Estimated by a model fitted to DFT

Task: estimate the ML-HSE result for the Ge_{Ga}–Mn_{Ga} center in wurtzite GaN.
Answer: binding energy for (Ge_{Ga}-Mn_{Ga})⁰ from Ge_{Ga}⁺ + Mn_{Ga}⁻ (> 0 is attractive) 0.52 eV

Q: What does ML-predicted HSE give for the Ag_{Al}–Ga_{Al} center in wurtzite AlN (space group P6_3mc)?
A: The binding energy for (Ag_{Al}-Ga_{Al})²⁻ from Ag_{Al}²⁻ + Ga_{Al}⁰ (> 0 is attractive) is -0.03 eV.

Q: What does ML-estimated HSE give for Si on In's site next to interstitial Mn in bixbyite In2O3 (space group Ia-3)?
A: The binding energy for (Si_{In}-Mn_{i})⁺ from Si_{In}⁺ + Mn_{i}⁰ (> 0 is attractive) is 0.68 eV.

Q: What does estimated HSE give for the Sb_{Ge}–Sn_{Ge} center in rutile GeO2 (space group P4_2/mnm)?
A: The binding energy for (Sb_{Ge}-Sn_{Ge})⁺ from Sb_{Ge}⁺ + Sn_{Ge}⁰ (> 0 is attractive) is -0.05 eV.

Task: estimate the ML-predicted HSE result for the B_{Si}–N_{Si} center in zinc-blende SiC.
Answer: binding energy for (B_{Si}-N_{Si})⁺ from B_{Si}⁰ + N_{Si}⁺ (> 0 is attractive) 0.42 eV

Q: What does estimated HSE give for the As_{Y}–Ta_{Y} center in cubic Y2O3?
A: The binding energy for (As_{Y}-Ta_{Y})⁰ from As_{Y}²⁻ + Ta_{Y}²⁺ (> 0 is attractive) is 1.66 eV.

Q: What does ML-HSE give for the Ni_{Si}–Zn_{Si} center in diamond cubic Si (space group Fd-3m)?
A: The binding energy for (Ni_{Si}-Zn_{Si})⁻ from Ni_{Si}⁰ + Zn_{Si}⁻ (> 0 is attractive) is 1.32 eV.

Q: What does estimated HSE give for the Al_{Zn}–N_{i} center in ZnGaInO4 (space group P2/m) (alloy in an ordered configuration)?
A: The binding energy for (Al_{Zn}-N_{i})⁺ from Al_{Zn}⁺ + N_{i}⁰ (> 0 is attractive) is 0.18 eV.

Q: What does estimated HSE give for the Si_{Hf}–C_{i} center in monoclinic HfO2?
A: The binding energy for neutral defects (> 0 is attractive) is 2.19 eV.

Q: What does surrogate HSE give for the N_{O}–Sr_{Ga} center in monoclinic Ga2O3?
A: The binding energy for Fermi energy at the conduction band edge (> 0 is attractive) is -0.98 eV.

Task: estimate the ML-HSE result for Mg on Si's site next to interstitial Cu in α-quartz SiO2 (space group P3221).
Answer: binding energy for Fermi energy at mid-gap (> 0 is attractive) 2.9 eV

Task: estimate the ML-HSE result for the N_{F}–Nb_{Ca} center in cubic CaF2.
Answer: binding energy for (N_{F}-Nb_{Ca})²⁺ from N_{F}⁰ + Nb_{Ca}²⁺ (> 0 is attractive) 2.79 eV

Task: estimate the estimated HSE result for the Al_{W}–Mo_{W} center in 2H-WSe2.
Answer: binding energy for (Al_{W}-Mo_{W})³⁻ from Al_{W}³⁻ + Mo_{W}⁰ (> 0 is attractive) -0.21 eV

Q: What does surrogate HSE give for the C_{Ge}–Sb_{Ge} center in diamond-cubic Ge?
A: The binding energy for neutral defects (> 0 is attractive) is 0.06 eV.

Task: estimate the ML-predicted HSE result for the Be_{Mo}–Cu_{i} center in 2H-MoS2.
Answer: binding energy for (Be_{Mo}-Cu_{i})²⁻ from Be_{Mo}³⁻ + Cu_{i}⁺ (> 0 is attractive) 1.97 eV

Task: estimate the ML-HSE result for the I_{S}–Fe_{i} center in 2H-WS2 (space group P6_3/mmc).
Answer: binding energy for (I_{S}-Fe_{i})⁺ from I_{S}⁺ + Fe_{i}⁰ (> 0 is attractive) -0.07 eV

Q: What does estimated HSE give for the Hf_{Si}–V_{Si} center in beta-Si3N4?
A: The binding energy for (Hf_{Si}-V_{Si})⁺ from Hf_{Si}⁰ + V_{Si}⁰ + h⁺ (> 0 is attractive) is 1.46 eV.

Task: estimate the estimated HSE result for the I_{O}–C_{i} center in zincite (ZnO).
Answer: binding energy for Fermi energy at the conduction band edge (> 0 is attractive) 0.05 eV

Q: What does estimated HSE give for the Li_{Ga}–Sr_{Ga} center in zinc-blende GaSb?
A: The binding energy for (Li_{Ga}-Sr_{Ga})²⁻ from Li_{Ga}²⁻ + Sr_{Ga}⁻ + h⁺ (> 0 is attractive) is -0.01 eV.

Q: What does ML-estimated HSE give for the F_{As}–Ni_{i} center in cubic BAs (space group F-43m)?
A: The binding energy for (F_{As}-Ni_{i})⁻ from F_{As}⁻ + Ni_{i}⁰ (> 0 is attractive) is 1 eV.

Task: estimate the ML-HSE result for the Ga_{Zr}–V_{Zr} center in m-ZrO2.
Answer: binding energy for neutral defects (> 0 is attractive) 1.01 eV

Q: What does ML-predicted HSE give for the Ge_{Zr}–K_{Hf} center in ZrHfO4 (space group Pc) (alloy in an ordered configuration)?
A: The binding energy for (Ge_{Zr}-K_{Hf})³⁻ from Ge_{Zr}⁰ + K_{Hf}³⁻ (> 0 is attractive) is 0.75 eV.

Q: What does ML-predicted HSE give for the Ti_{Al}–Cr_{i} center in alpha-Al2O3 (space group R-3c)?
A: The binding energy for (Ti_{Al}-Cr_{i})²⁺ from Ti_{Al}⁺ + Cr_{i}⁺ (> 0 is attractive) is -0.03 eV.

Q: What does surrogate HSE give for the C_{B}–Mg_{B} center in h-BN (space group P6_3/mmc)?
A: The binding energy for (C_{B}-Mg_{B})⁰ from C_{B}⁺ + Mg_{B}⁻ (> 0 is attractive) is 1.95 eV.

Q: What does surrogate HSE give for the As_{Zr}–Fe_{i} center in ZrSiO4 (space group I4_1/amd)?
A: The binding energy for (As_{Zr}-Fe_{i})⁺ from As_{Zr}⁰ + Fe_{i}⁺ (> 0 is attractive) is 1.54 eV.

Task: estimate the ML-HSE result for the B_{Ti}–Be_{Sr} center in tetragonal TiSrO3.
Answer: binding energy for (B_{Ti}-Be_{Sr})⁰ from B_{Ti}⁰ + Be_{Sr}⁰ (> 0 is attractive) 0.17 eV

Task: estimate the ML-predicted HSE result for Ba on Mg's site next to Be on Mg's site in MgO (space group Fm-3m).
Answer: binding energy for (Ba_{Mg}-Be_{Mg})⁰ from Ba_{Mg}⁰ + Be_{Mg}⁰ (> 0 is attractive) 0.73 eV

Task: estimate the ML-predicted HSE result for a pair made of a Ga dopant on a S site and vanadium at an interstitial site in cubic ZnS.
Answer: binding energy for (Ga_{S}-vanadium_{i})⁺ from Ga_{S}⁰ + vanadium_{i}⁺ (> 0 is attractive) 1.47 eV

Q: What does ML-estimated HSE give for the Cr_{i}–H_{i} center in sinoite (Si2N2O)?
A: The binding energy for neutral defects (> 0 is attractive) is 2.57 eV.

Q: What does estimated HSE give for Si on Ti's site next to Zn on Ti's site in anatase TiO2 (space group I41/amd)?
A: The binding energy for (Si_{Ti}-Zn_{Ti})²⁻ from Si_{Ti}⁰ + Zn_{Ti}²⁻ (> 0 is attractive) is 0.25 eV.